Learned estimates of DFT results for materials that may not exist (not first-principles results).

With an ML model of a learned potential, we obtain for amorphous Si₀.₃₈Al₀.₂₇Mg₀.₂₇Ti₀.₀₈O₀.₈₁₄N₀.₅₂₁ a mass density of 2.89 g/cm3.
With an ML model of a learned potential, we obtain for amorphous Si₀.₆₈Mg₀.₁₉Y₀.₁₃O₁.₂₂₆N₀.₃₄₆ a mass density of 3.00 g/cm3.